Machine-learning estimates, not calculations

| Compound | Space group | System | Method | Result |
|---|---|---|---|---|
| α-quartz SiO2 | - | 1NN complex of the Zn-on-Si substitution with Li substituting for Si | ML-predicted HSE06 | pair binding energy at total charge -2 1.34 eV |
| corundum (Al2O3) | - | single Si atom replacing Al adjacent to S occupying one O site | estimated HSE06 | binding energy of the neutral pair 0.8 eV |
| monoclinic HfO2 | - | V_O defect and Ag on the Hf sublattice side by side | surrogate HSE06 | defect-pair binding energy for Ag_Hf(-3) + v_O(+2) → Ag_Hf–v_O(-1) 2.68 eV |
| HfZrO4 | Pc | nearest-neighbour configuration of the La-on-Hf substitution and the Zr monovacancy, an ordered alloy | ML-HSE06 | stabilization energy of the pair in La_Hf(+1) + v_Zr(0) → La_Hf–v_Zr(+1) 1.56 eV |
| wurtzite GaN | P63mc | nearest-neighbor pair of a Li_i interstitial and an O_N substitution | surrogate HSE06 | binding energy (positive if they attract) (between neutral defects) -0.33 eV |
| hexagonal La2O3 | - | nearest-neighbor pair of interstitial Cr and Si replacing a La atom | surrogate HSE06 | complex binding energy for total charge +5 0.86 eV |
| cubic In2O3 | - | one Zn atom in place of a host In atom next to the Na interstitial | ML-estimated HSE06 | complex binding energy for total charge +1 0.39 eV |
| zinc-blende GaAs | F-43m | substitutional Re on the Ga sublattice beside Mg on the Ga site | ML-HSE06 | binding energy, neutral complex from neutral partners 1 eV |
| 4H-SiC | P63mc | oxygen atom occupying a carbon site beside indium substituting for carbon | ML-predicted HSE06 | binding energy in the neutral charge state 2.25 eV |
| germanium | - | P_Ge substitution paired with a Co interstitial | ML-predicted HSE06 | association energy for P_Ge(+1) + Co_i(+1) → P_Ge–Co_i(+2) -0.37 eV |
| sinoite (Si2N2O) | - | 1NN complex of the F_N substitutional defect with I occupying one N site | estimated HSE06 | pair binding energy (F_N(-2) + I_N(0) → F_N–I_N(-2)) 1.51 eV |
| silicon | - | S at a site normally held by Si with one Li atom in an interstitial position as its nearest neighbour | ML-HSE06 | binding energy (positive if they attract) (Fermi level at the conduction band's bottom) 0.78 eV |
| h-BN | P63/mmc | first-neighbour pair formed by Mg at a site normally held by B and the C_N substitutional defect | surrogate HSE06 | binding energy (positive if they attract) (C_N(-1) + Mg_B(-1) → C_N–Mg_B(-2)) -1.58 eV |
| baddeleyite (ZrO2) | - | complex of C at a Zr site and an extra, interstitial Mn atom | ML-predicted HSE06 | binding energy (attraction positive) for C_Zr(0) + Mn_i(+1) → C_Zr–Mn_i(+1) 2.16 eV |
| wurtzite ZnO | P63mc | extra Be atom between lattice sites directly beside Ga at a site normally held by O | ML-estimated HSE06 | binding energy with pair and constituents neutral 3.2 eV |